compound	theory	interfacial energy [J/m²]
Ag3In deposited on c-BN (001)	ML-DFT (r2SCAN)	5.0
Ca on Cd2SeTe(110)	ML-DFT (r2SCAN)	-4.2
AuAl2 deposited on GaSb (100)	ML-DFT (r2SCAN)	0.8
ScZn deposited on InP (100)	ML-DFT (r2SCAN)	-0.9
Au3Zn deposited on GaP (110)	ML-DFT (r2SCAN)	0.7
NiSi2 deposited on Ge (110)	ML-DFT (r2SCAN)	0.8
HfN deposited on AlGaN2 (0001)	ML-DFT (r2SCAN)	0.1
NbAl3 deposited on O-terminated diamond (111)	ML-DFT (r2SCAN)	-5.7
Eu deposited on Ga2AsSb (110)	ML-DFT (r2SCAN)	-2.9
PtSn2 deposited on Si (100), with segregated B	ML-DFT (r2SCAN)	0.8
Ti2Ga3 deposited on InAlP2 (001)	ML-DFT (r2SCAN)	0.4
WP2 on AlN(0001)	ML-DFT (r2SCAN)	2.4
IrO2 deposited on Cd2SeTe (110)	ML-DFT (r2SCAN)	-0.1
YPt2 deposited on O-terminated diamond (110)	ML-DFT (r2SCAN)	0.0
CrB deposited on GaAs (110)	ML-DFT (r2SCAN)	2.2
Pb deposited on ZnO (000-1)	ML-DFT (r2SCAN)	0.8
PdAs2 deposited on Si (100), with segregated Ir	ML-DFT (r2SCAN)	0.5
TiS deposited on CdTe (110)	ML-DFT (r2SCAN)	0.7
AuGa2 deposited on ZnO (10-10)	ML-DFT (r2SCAN)	0.7
RhTe2 on diamond(111)	ML-DFT (r2SCAN)	3.7
LaCu2 on SiGe(110)	ML-DFT (r2SCAN)	-0.7
Nb5Si3 deposited on GaP (110)	ML-DFT (r2SCAN)	1.1
V3Pt deposited on CdSe (10-10)	ML-DFT (r2SCAN)	1.1
Zr2Rh deposited on Ga2AsP (110)	ML-DFT (r2SCAN)	-0.4